This document contains no calculations or measurements, only machine-learned estimates of what each named method would give. Some random noise has been added.

The binding energy (positive if they attract) (between neutral defects) obtained with estimated HSE for substitutional Fe on the Al site next to substitutional Hf on the Al site in alpha-aluminum oxide is about 1.7 eV.
In the case of Pd on Be's site next to Se on O's site in wurtzite BeO (P63mc), the binding energy (positive if they attract) (between neutral defects) from estimated HSE is 1.2 eV.
The relaxed separation energy per unit area obtained with estimated r2SCAN+rVV10 for Bi(0001)/ZrO2(001) (baddeleyite structure) with 1.0e15 atoms/cm² of B between film and substrate (remark: this method failed a lab check: a work of adhesion's change between two substrates) is 0.51 J m⁻².
According to estimated r2SCAN+rVV10, the film-substrate work of separation (including relaxation, with the impurity remaining on the surface where it is more stable) for the Ir(111)/Ta2C(0001) (anti-CdI2 type) interface after the addition of 3.4 atoms/nm² of C (remark: this method has passed no lab check, and failed one on pairs that react) equals 5.86 J m⁻².
The estimated HSE prediction for the E_bind (energy cost of separating the pair) for neutral pair from neutral constituents of a Ta–N defect pair (Ta_Si–N_i) in zinc-blende Si0.5Ge0.5 (No. 216, an ordered alloy) is 2.7 eV.
Entry for the N_i defect at the junction of Be and Si(110) (remark: an idealized interface): estimated r²SCAN segregation energy (dopant energy at the best interface site minus that inside the semiconductor) = about -2.9 eV.
The work of separation (relaxed, with the impurity staying on whichever surface gives the lower energy) that estimated r²SCAN assigns to a layer of Al(001) on a substrate of HfSi2(111) (C49 type) with 9.2 atoms/nm² of N sandwiched between them (remark: not checked against measurements) is about 1.12 J m⁻².
The value we adopt for the estimated r2SCAN+rVV10 work of separation after relaxation of Ru(0001)/Pd2Si(11-21) (Fe2P type) with 1.9e14 atoms/cm² of B between film and substrate (remark: this method has passed no lab check, and failed one on pairs that react) is 4.05 J m⁻².
Note that the estimated HSE binding energy E$_{b}$ (> 0 is attractive) for neutral defects for the (Nb$_{\mathrm{Si}}$ + Bi$_{\mathrm{Si}}$) complex in 3C-SiC is 0.6 eV.
Here the segregation energy (energy change on moving the dopant from inside the semiconductor to its most stable interface site) for Ga at a site normally held by Si at the plane of contact between Zr5Ge3 and Si(110) (remark: an idealized interface) is given by estimated r²SCAN as about -0.7 eV.
The value we adopt for the estimated r2SCAN+rVV10 relaxed work of adhesion of the Au(111)/O-terminated PtCoO2(0001) (delafossite type) stack with H at a dose of 4.2e14 cm^-2 between the layers (remark: this method has passed no lab check, and failed one on pairs that react) is 0.4 J m⁻².
Estimated r2SCAN+rVV10 | the Fe(110)/PtCoO2(11-20) (delafossite type) boundary decorated with Mg at a coverage of 0.88 ML (remark: this method has passed no lab check, and failed one on pairs that react) | film-substrate work of separation (including relaxation, with the impurity remaining on the surface where it is more stable) | 3.7 J m⁻²
We consider N occupying one Ge site at the interface that Ge(110) forms with HfSi2 (remark: an idealized interface), for which the estimated r²SCAN segregation energy (minimum dopant energy over interface sites minus its energy within the semiconductor) is about -2.76 eV.
Q: What is the estimated HSE pair binding energy for neutral pair from neutral constituents (positive if bound) for vanadium at an interstitial site adjacent to Na at an interstitial site in zincblende Si$_{0.5}$Ge$_{0.5}$ (compositionally ordered alloy)? A: 1.06 eV.
This section concerns the nitrogen–zinc complex (N(Si)–Znᵢ) in zincblende Si₀.₅Ge₀.₅ (F4̄3m, #216, an ordered alloy), whose pair binding energy for neutral defects (energy released on pairing) in estimated HSE is about 2.2 eV.
Applied to a pair made of Ga-site B and O-site Sb (B_Ga–Sb_O) in monoclinic InGaZnO4 (P2/m, #10, atomically ordered alloy), estimated HSE gives the binding energy for neutral pair from neutral constituents (positive = bound) as 1.2 eV.
The estimated r²SCAN prediction for the work of adhesion (energy per area to part the interface into relaxed surfaces, leaving the impurity where the energy is lower) of NiSi(011) (MnP type) coated with Cu(001), with F at 9.8 atoms per nm² at the boundary (remark: not checked against measurements) is 0.0 J m⁻².
